Values estimated by a neural network for known or invented materials:

Within ML-r2SCAN+rVV10, a-In0.45Sn0.4Al0.15O1.7 (remark: a learned potential made the glass) is found to have a Young's modulus E of 121 GPa. Within ML-r2SCAN meta-GGA, amorphous Ca50Ti32Zr18 (remark: a learned potential made the glass; the modulus is about 15% above a fully relaxed glass's) is found to have a Young's modulus E of 27.3 GPa. amorphous indium zinc gallium oxide (Zn/(In+Zn+Ga) = 0.2, Ga/(In+Zn+Ga) = 0.09) was studied in ML-r2SCAN+rVV10 (remark: a learned potential made the glass), where its Young's modulus E equals 107 GPa. Within ML-r2SCAN+rVV10, a-Mg0.78Ga0.22Ox (remark: a learned potential made the glass) is found to have a Young's modulus E of 121 GPa. Within ML-r2SCAN+rVV10, a-Hf0.8Si0.08Ti0.06Ta0.06Ox (remark: a learned potential made the glass) is found to have a Young's modulus E of 137 GPa. Within ML-r2SCAN+rVV10, a-Ti0.43Al0.32Hf0.25O1.84 (remark: a learned potential made the glass) is found to have a Young's modulus E of 141 GPa. Within ML-r2SCAN+rVV10, amorphous Y77La14Si9 oxide (remark: a learned potential made the glass) is found to have a Young's modulus E of 103 GPa. Within ML-r2SCAN+rVV10, a-Bi0.77Al0.16Ta0.07Ox (remark: a learned potential made the glass) is found to have a Young's modulus E of 51.0 GPa. Ni0.36Ti0.34Fe0.17Si0.13 metallic glass was studied in ML-r2SCAN meta-GGA (remark: a learned potential made the glass; the modulus is about 15% above a fully relaxed glass's), where its Young's modulus E equals 132 GPa. a-Ge0.59S0.28Se0.13 was studied in ML-r2SCAN+rVV10 (remark: a learned potential made the glass), where its Young's modulus E equals 44.6 GPa. Within ML-r2SCAN+rVV10, amorphous As68Sn32 oxide (remark: a learned potential made the glass) is found to have a Young's modulus E of 60 GPa. Within ML-r2SCAN+rVV10, a-S0.55Ge0.36Te0.09 (remark: a learned potential made the glass) is found to have a Young's modulus E of 20.3 GPa. Within ML-r2SCAN meta-GGA, La0.51B0.38Ti0.11 metallic glass (remark: a learned potential made the glass; the modulus is about 15% above a fully relaxed glass's) is found to have a Young's modulus E of 40.3 GPa. amorphous Al49N28Si23 at 2.225 g/cm³ was studied in ML-r2SCAN+rVV10 (remark: a learned potential made the glass), where its Young's modulus E equals 135 GPa. a-Hf0.75Nb0.25O2.12 was studied in ML-r2SCAN+rVV10 (remark: a learned potential made the glass), where its Young's modulus E equals 131 GPa. Within ML-r2SCAN meta-GGA, amorphous Co59Fe15Si17B9 (remark: a learned potential made the glass; the modulus is about 15% above a fully relaxed glass's) is found to have a Young's modulus E of 172 GPa. Within ML-r2SCAN+rVV10, amorphous In66Sn20Zr14 oxide (remark: a learned potential made the glass) is found to have a Young's modulus E of 114 GPa. a-Fe0.6B0.32Ge0.08 was studied in ML-r2SCAN meta-GGA (remark: a learned potential made the glass; the modulus is about 15% above a fully relaxed glass's), where its Young's modulus E equals 190 GPa. amorphous Hf55Fe45 oxynitride with 15% N was studied in ML-r2SCAN+rVV10 (remark: a learned potential made the glass), where its Young's modulus E equals 132 GPa. Within ML-r2SCAN+rVV10, amorphous Mo43In36Si14Zn7 oxide (remark: a learned potential made the glass) is found to have a Young's modulus E of 64 GPa. Mo0.83Si0.17 metallic glass was studied in ML-r2SCAN meta-GGA (remark: a learned potential made the glass; the modulus is about 15% above a fully relaxed glass's), where its Young's modulus E equals 192 GPa. Within ML-r2SCAN+rVV10, amorphous W59Si35Mg6 oxide (remark: a learned potential made the glass) is found to have a Young's modulus E of 41.6 GPa. Within ML-r2SCAN+rVV10, amorphous Sb21S44Nb35 (remark: a learned potential made the glass) is found to have a Young's modulus E of 61 GPa. a-In0.63Ga0.18Sn0.13Zn0.06O1.54 was studied in ML-r2SCAN+rVV10 (remark: a learned potential made the glass), where its Young's modulus E equals 112 GPa.